Rough figures, taken from calculations and perturbed at random.

Modelling interstitial Sn (Snᵢ) diffusion in β-Ga₂O₃ (4+ charge state) (remark: r2SCAN's barrier changed by +0.36 eV from the smaller supercell to the larger, so it may not be converged in the cell's size; In r2SCAN a form with the displaced host atom further from the guest, or the host further rearranged, lies up to 0.5 eV below the lowest compact form) with approximate r2SCAN, one finds that the upper bound on the migration barrier (in all three dimensions) is about 2.6 eV.
In this work, the upper bound on the migration barrier (in all three dimensions) for B migration by the interstitial mechanism in Ru (P63/mmc, hcp) at the approximate r2SCAN level is about 2.30 eV.
This section concerns interstitial vanadium diffusion in 4H-CSi (neutral charge state, unpaired electrons: 1) (remark: The lowest form's or the saddle's largest moves, in the smaller cell and then in HSE06, add up to over 0.8 Å, so HSE06's value is less sure), whose upper bound on the migration barrier (in all three dimensions) in approximate r2SCAN is 3.6 eV.
When Sn migration by the interstitial mechanism in Ga2O3 (C2/m, β-phase, charge +2) is treated with approximate r2SCAN, the upper bound on the migration barrier (within the (0 0 1) plane) is 1.9 eV.
Question: For Sc migration by the vacancy mechanism in HfO2 (Pca21, polar orthorhombic, on Hf's site, paired with a vacancy of Hf, charge -5) (remark: The guest and the vacancy have formal charges of one sign, so they may repel, and be kept together only by the definition; The r2SCAN search in 96 sites also met a path whose top is at only about 2.2 eV), what is the upper bound on the migration barrier (in all three dimensions) in approximate r2SCAN? Answer: about 4.37 eV.
Within approximate r2SCAN, the upper bound on the migration barrier (in all three dimensions) for Mn migration by the interstitial mechanism in HfSiO4 (I41/amd, zircon-type, charge 0, unpaired electrons: 3) comes to about 3.3 eV.
System: C migration by the interstitial mechanism in InGaAs2 (P-4m2, ordered zinc-blende, charge +2); functional: approximate r2SCAN; upper bound on the migration barrier (in all three dimensions): 2.41 eV.
If approximate r2SCAN is used for interstitial C (Cᵢ) diffusion in ordered ferroelectric HfO₄Zr (4+ charge state), the resulting upper bound on the migration barrier (in all three dimensions) is 2.4 eV.
In the approximate r2SCAN description of interstitial Al (Alᵢ) diffusion in ordered ferroelectric HfO₄Zr (3+ charge state), the upper bound on the migration barrier (in all three dimensions) is about 3.56 eV.
The upper bound on the migration barrier (within the (1 0 0) plane) that approximate r2SCAN assigns to diffusion of the Y_Hf-Va_Hf complex in monoclinic HfO₂ (5- charge state) (remark: The guest and the vacancy have formal charges of one sign, so they may repel, and be kept together only by the definition) is about 3.3 eV.
Property: upper bound on the migration barrier (in all three dimensions); system: diffusion of the Si_Ta-Va_Ta complex in WC-type NTa; approximate r2SCAN value: about 4.4 eV.
The approximate r2SCAN value of the upper bound on the migration barrier (in all three dimensions) for interstitial Sb (Sbᵢ) diffusion in orthorhombic F₃Y (3+ charge state) is about 1.92 eV.
We consider interstitial N (Nᵢ) diffusion in bulk 2H-Se₂W (1- charge state), for which the approximate r2SCAN upper bound on the migration barrier (in all three dimensions) is about 4.03 eV.
Note that the approximate r2SCAN upper bound on the migration barrier (in all three dimensions) for Ga migration by the vacancy mechanism in TiO2 (I41/amd, anatase, on Ti's site, paired with a vacancy of Ti, charge -5) (remark: The guest and the vacancy have formal charges of one sign, so they may repel, and be kept together only by the definition) is 2.0 eV.
For the upper bound on the migration barrier (in all three dimensions) for interstitial Au (Auᵢ) diffusion in α-quartz O₂Si (1- charge state), the approximate r2SCAN value is about 0.27 eV.
At the approximate r2SCAN level, the upper bound on the migration barrier (in all three dimensions) for Ge migration by the interstitial mechanism in ZnO (P63mc, wurtzite, charge +2) (remark: In r2SCAN a form with the displaced host atom further from the guest, or the host further rearranged, lies up to 0.3 eV below the lowest compact form) is 1.2 eV.
We report the approximate r2SCAN upper bound on the migration barrier (within the (1 0 0) plane) for diffusion of the Y_Al-Va_Al complex in θ-Al₂O₃ (3- charge state) as about 2.94 eV.
As for Zr migration by the vacancy mechanism in La2O3 (P-3m1, hexagonal, on La's site, paired with a vacancy of La, charge -2), the upper bound on the migration barrier (in all three dimensions) with approximate r2SCAN comes out at about 2.7 eV.
